C21H21ClPb in No. 146 | ML-r2SCAN+rVV10 | estimated smallest direct gap including spin–orbit coupling (SOC): 3.75 eV
Al2Cl8Mg in No. 12 | ML-DFT-HSE06 | estimated smallest direct gap including spin–orbit coupling (SOC): 6.57 eV